# Machine-learning estimates for possibly hypothetical materials (not first-principles results)

Cr3Si on GaN(000-1) | ML-r2SCAN | interface energy: 2.5 J m⁻²
CaAu₅ on a silicon(100) substrate, with segregated La | ML-r2SCAN | interface energy: -0.1 J m⁻²
NbIr on an InGaP₂(001) substrate | ML-r2SCAN | interface energy: 0.5 J m⁻²
Y₃Si₅ on a boron phosphide (001) substrate | ML-r2SCAN | interface energy: 0.6 J m⁻²
Zr₃Ga₂ on a silicon(100) substrate, with segregated Al | ML-r2SCAN | interface energy: 0.1 J m⁻²
nickel diarsenide on a 6H-SiC(0001) substrate | ML-r2SCAN | interface energy: 1.7 J m⁻²
TaN on BeTe(110) | ML-r2SCAN | interface energy: -0.5 J m⁻²
Mo2B on ZnTe(110) | ML-r2SCAN | interface energy: 1.8 J m⁻²
PdGa on InP(110) | ML-r2SCAN | interface energy: 0.9 J m⁻²
ZrIr₃ on a cadmium telluride (001) substrate | ML-r2SCAN | interface energy: 0.9 J m⁻²
Hf₂Pd on a diamond(100) substrate | ML-r2SCAN | interface energy: 2.8 J m⁻²
TiNi3 on Si(001) | ML-r2SCAN | interface energy: 0.5 J m⁻²
AuSn on an aluminum antimonide (001) substrate | ML-r2SCAN | interface energy: 0.4 J m⁻²
zirconium diboride on an AlGaSb₂(110) substrate | ML-r2SCAN | interface energy: 1.8 J m⁻²
ZrCu₅ on a β-Ga₂O₃(010) substrate | ML-r2SCAN | interface energy: 0.0 J m⁻²
Ti₂AlN on a Ga₂AsP(110) substrate | ML-r2SCAN | interface energy: -0.4 J m⁻²
TiSi3 on GaP(001) | ML-r2SCAN | interface energy: 1.0 J m⁻²
MgRh on a silicon(111) substrate, with segregated Er | ML-r2SCAN | interface energy: -1.1 J m⁻²
TaCr₂ on a gallium antimonide (100) substrate | ML-r2SCAN | interface energy: 1.1 J m⁻²
ScZn12 on SiGe(110) | ML-r2SCAN | interface energy: 0.8 J m⁻²
LaSi on CdTe(001) | ML-r2SCAN | interface energy: -0.8 J m⁻²
trinickel silicide on an aluminum phosphide (001) substrate | ML-r2SCAN | interface energy: 1.2 J m⁻²
lead on a zinc telluride (110) substrate | ML-r2SCAN | interface energy: 0.3 J m⁻²
Ti2Ga on Si(111), with segregated F | ML-r2SCAN | interface energy: -0.8 J m⁻²